Estimates, from a fitted model

# ML-estimated bulk modulus [gigapascals]; ML-estimated room-temperature thermal conductivity [W/(cm K)]; ML-estimated tensile modulus [GPa]; ML-estimated isotropic shear modulus [GPa]; ML-estimated formation enthalpy per atom [eV/atom]
EuCoS2 (space group #67) = 53, 0.0240, 78, 31.0, -1.42
Zr3Ta7Pd3 = 171, 0.203, 174, 62, -0.32
HoGa9.2Cu2.8 = 91, 0.296, 126, 48.7, -0.26
ScI3 = 13.9, 0.0124, 23.5, 9.2, -1.40
Er2Hf2O7 = 175, 0.0182, 242, 97, -3.85
VFeGa = 160, 0.094, 190, 73, -0.25
Fe6TeO12 = 207, 0.077, 217, 80, -1.61
FeRhO3 = 220, 0.112, 215, 81, -1.34
Sr2Li = 12.5, 0.283, 13.1, 5.4, 0.00
Rb2MgS2O12H8 = 27.6, 0.0100, 36.5, 14.7, -1.63
V1.13Se0.2S1.8 = 80, 0.0218, 98, 40.7, -1.02
SrAg3GeC3O9 = 56, 0.0093, 57, 21.9, -1.43
CrTeO4 = 116, 0.064, 196, 79, -1.68
CeC3 = 92, 0.147, 122, 48.4, -0.19
HfTl4C4 = 75, 0.093, 88, 34.9, 0.61
CdSi = 65, 0.243, 72, 27.3, 0.09
SrGe6 = 59, 0.060, 84, 33.4, -0.22
PdN2 = 127, 0.60, 191, 76, 0.36
CaGdO2Cl = 82, 0.0264, 106, 42.0, -3.43
K4Si2Te5 = 15.9, 0.0088, 21.6, 8.7, -0.86
Mg0.3Ca0.7SiN2 (space group #33) = 155, 0.078, 232, 93, -1.44
Ni0.8Pt0.2 = 203, 0.99, 219, 82, -0.08
Na6LuBiCo2O8 = 63, 0.0137, 74, 28.7, -1.84
Hf0.99Sc0.01 = 110, 0.243, 142, 55, -0.06